Pnnm CuSe2(101) on P6422 TaSi2(0001) by ML-r²SCAN+rVV10 (remark: this method failed a lab check) → W_sep 2.16 J m⁻²
ScS(100) [Fm-3m] on PbCl2(100) [Pnma] by ML-r²SCAN+rVV10 (remark: this method failed a lab check) → W_sep 0.66 J m⁻²
MoO2(001) [P42/mnm] on Ba2ZnO3(001) [C2/c] by ML-r²SCAN+rVV10 (remark: this method failed a lab check) → W_sep 1.71 J m⁻²
Im-3m Nb(110) on Fm-3m LaS(100) by ML-r²SCAN+rVV10 (remark: this method failed a lab check) → W_sep 1.86 J m⁻²